A fitted model's guesses for known or invented materials

crystal & symmetry & case & theory & remark & result \\
\hline
K3GdBr3Cl3 & P21 & - & ML-r2SCAN+rVV10 & - & hole mass 7 m_e \\
non-crystalline Al$_{24.1}$Mg$_{14.5}$Y$_{6.8}$O$_{42}$N$_{12.6}$ & - & - & ML-r2SCAN+rVV10 & a learned potential made the glass & formation energy -2.8 eV/atom \\
BaSr4U3O14 & Cmce & interstitial Sr & ML-HSE06 & further charges may be stable & transition level above valence band (+1/0) 3.2 eV \\
Cu$_{3}$Al(001)/As$_{2}$Te$_{3}$(001) interface & - & - & ML-r2SCAN+rVV10 & this method failed a lab check & work of separation 1.1 J/m² \\
ZnSnO3 & R-3 & - & ML-r2SCAN & - & estimated band gap 2.2 eV \\
Be$_{3}$Te$_{2}$S & C2/c & - & ML-r2SCAN+rVV10 & - & static dielectric constant 8 \\
CuS$_{2}$/6H-SiC(0001) metal-semiconductor junction & - & - & ML-r2SCAN with HSE06 band edges & this method failed a lab check & electron barrier 0.5 eV \\
HfN/Si(110) metal-semiconductor junction, with interfacial Mg & - & - & ML-r2SCAN with HSE06 band edges & this method failed a lab check & electron barrier 0.5 eV \\